# Values estimated by a neural network for real and hypothetical materials

Crystal, Space group, Theory, Result
Ir2Pt3Zr4, Pnnm, ML-r²SCAN, magnon band width 190 meV
Pmmn Cu3Al(001) on Fd-3m Si(100), -, ML-r2SCAN+rVV10, d_min (film–substrate) 2.27 angstrom
Sr3Ti4, I-43d, ML-r2SCAN+rVV10, elastic modulus (E) 38.4 GPa
Ga2MgP4Sn, I-4, ML-HSE, estimated direct band gap with SOC 2.09 eV
GeHInSr, P3m1, ML-r2SCAN+rVV10, gap to the next-higher conduction band 1.15 eV
Au2SrZr, P4/mmm, ML-r²SCAN, resistivity–mean free path product along the best axis 12.6 ×10⁻¹⁶ Ω m²
Cr2O8SiTe, Cmmm, ML-r2SCAN+U, specific isochoric heat capacity cv at T = 298 K 0.512 J/g·K
In5Sb2S8Cl3, R3m, ML-r2SCAN and r2SCAN+rVV10, ionic contribution to the dielectric constant 11.8